Surrogate-model predictions

| Compound | Case | Theory | Remark | Position of the +2/+1 level above the VBM [eV] |
|---|---|---|---|---|
| ferroelectric orthorhombic HfO2 | Ag on Hf's site next to interstitial C | estimated HSE06 | shallow levels aren't counted | 0.88 |